Machine-learning estimates

formula  symmetry  case  method  median free path of the heat carriers [nm]
tetragonal MgHf2O4  No. 88  at 300 K  ML-r2SCAN+U  138
rhombohedral KTbS2  No. 166  at 300 K  ML-r2SCAN+rVV10  25.8
monoclinic LaFe5O9  No. 14  at 300 K  ML-DFT-r2SCAN  42
orthorhombic Cs2Ag2ZrTe4  No. 21  at 300 K  ML-r2SCAN+rVV10  19.8
tetragonal CaSe3  No. 113  at 300 K  ML-DFT-r2SCAN  6.4
monoclinic Cs2WF7  No. 15  at 300 K  ML-r2SCAN+U  4.5
tetragonal ordered Cs0.5Rb0.5NaSe  No. 82  at 300 K  ML-r2SCAN+rVV10  12.5
orthorhombic NaMnTi2O6  No. 20  at 300 K  ML-r2SCAN+U  19.5
orthorhombic Ba3Al2N4  No. 52  at 300 K  ML-DFT-r2SCAN  5.6
orthorhombic Sr5Ge2P6  No. 55  at 300 K  ML-DFT-r2SCAN  34.7
trigonal BiBTeO6  No. 163  at 300 K  ML-DFT-r2SCAN  20.1
Rb2PaUO6  P4/mmm  at 300 K  ML-DFT-r2SCAN  11.8
cubic Ba2GaTaO6  No. 225  at 300 K  ML-DFT-r2SCAN  26.2
monoclinic KNaCdO2  No. 15  at 300 K  ML-DFT-r2SCAN  4.6
KBaVO4  Pnma  at 300 K  ML-DFT-r2SCAN  5.0
trigonal Ca2Bi2Te5  No. 164  at 300 K  ML-r2SCAN+rVV10  23.4
orthorhombic K2HgSnTe2Se2  No. 42  at 300 K  ML-DFT-r2SCAN  7.6
triclinic Hf3Zr2MoI24  No. 2  at 300 K  ML-r2SCAN+rVV10  12.5
ZnInAlSe2S2  C2  at 300 K  ML-DFT-r2SCAN  127
tetragonal ordered AgGa0.5Al0.5S2  No. 82  at 300 K  ML-r2SCAN+rVV10  12.7
rhombohedral Ba3LuInO6  No. 167  at 300 K  ML-DFT-r2SCAN  35.2
monoclinic SrSnTeO  No. 5  at 300 K  ML-r2SCAN+rVV10  12.4
NiCaAs2O7  C2  at 300 K  ML-r2SCAN+U  5.8
orthorhombic Li2Mn2Ge2C3O14  No. 29  at 300 K  ML-r2SCAN+U  13.9